ML estimates for known or invented materials (not calculations):

Compound & Symmetry & System & Theory & Result \\
\hline
LaFeB & P4/nmm, #129 & (111) surface plane & ML-RPBE & RPBE adsorption energy of O -2.50 eV \\
NaSr5Ti4V2N12 & P4mm & (001) surface & an ML model of the study of adsorption in HSE06+D4 (starting from r2SCAN's structures) & E$_{ads}$(O) from HSE06+D4 0.42 eV \\
RbHf$_7$N$_8$ & P-3m1, #164 & (10-10) surface plane & an ML model of the study of adsorption in HSE06+D4 (starting from r2SCAN's structures) & E$_{ads}$(F) from HSE06+D4 -2.92 eV \\
Mg6SnO8 & Fm-3m & (100) surface & ML-r2SCAN & ΔE_H* (r2SCAN) -0.05 eV \\
Li11TiSb5 & Cm & (010) surface & ML-r2SCAN & ΔE_S* (r2SCAN) -1.75 eV \\
NbCo6Be & Fm-3m & (111) surface & ML-RPBE & RPBE adsorption energy of H -0.63 eV \\
CeRhO$_2$ & P6$_3$/mmc, #194 & (10-10) surface plane & ML-RPBE & RPBE adsorption energy of O 0.31 eV \\
Zr6Ni16Pd7 & Fm-3m & (110) surface & an ML model of the study of adsorption in HSE06+D4 (starting from r2SCAN's structures) & adsorption energy E$_{ads}$ of CO calculated using HSE06 with the D4 dispersion correction -2.67 eV \\
ScZnGe & Pnma & (101) surface & ML-RPBE & adsorption energy of CH$_3$ calculated with the RPBE functional 0.36 eV \\
Ti$_3$Ge & P6$_3$/mmc, #194 & (10-10) surface plane & ML-r2SCAN & ΔE_H* (r2SCAN) -1.17 eV \\
Ni2Pt3Bi2 & Ibam & (130) surface & ML-r2SCAN & r2SCAN-calculated adsorption energy E$_{ads}$ for CO -1.77 eV \\
Fe2Os5 & C2/m & (112) surface & an ML model of the study of adsorption in HSE06 (starting from r2SCAN's structures) & E$_{ads}$(H) from HSE06 -0.77 eV \\
lead sulphide (PbS) & P-6m2, #187 & (10-11) surface plane & ML-RPBE & RPBE adsorption energy of O 1.63 eV \\
YMnGe & Pnma, #62 & (112) surface plane & ML-RPBE & adsorption energy of OH calculated with the RPBE functional -1.88 eV \\
Y$_2$HfN$_2$ & R-3m, #166 & (0001) surface plane & ML-RPBE & adsorption energy of COOH calculated with the RPBE functional -2.47 eV \\
Ru$_2$Cu$_2$Ga & R-3m, #166 & (0001) surface plane & ML-RPBE & RPBE adsorption energy of O 0.84 eV \\
Th$_5$Zr$_{15}$Sc$_4$ & I4/mmm, #139 & (112) surface plane & ML-RPBE & adsorption energy of OH calculated with the RPBE functional -2.19 eV \\
Y$_2$CN & R-3m, #166 & (10-14) surface plane & ML-RPBE & RPBE adsorption energy of O -1.51 eV \\
In2AlN & P63/mmc & (10-10) surface & ML-RPBE & RPBE adsorption energy of O -0.49 eV \\
CaIn$_2$GeN$_4$ & Pmn2$_1$, #31 & (100) surface plane & ML-RPBE & RPBE adsorption energy of N 1.61 eV \\
Cs$_2$V$_8$Mo$_2$O$_{27}$ & P-1, #2 & (100) surface plane & ML-RPBE & RPBE adsorption energy of O 3.40 eV \\
Sc3Ni4 & R-3 & (01-12) surface & an ML model of the study of adsorption in HSE06+D4 (starting from r2SCAN's structures) & adsorption energy E$_{ads}$ of CO calculated using HSE06 with the D4 dispersion correction -2.66 eV \\
K$_2$AgAu & Pmma, #51 & (100) surface plane & ML-r2SCAN & ΔE_S* (r2SCAN) -1.74 eV \\
Mn2As3 & C2/m & (20-1) surface & ML-BEEF-vdW, on RPBE's structures & BEEF-vdW adsorption energy of OH 0.06 eV \\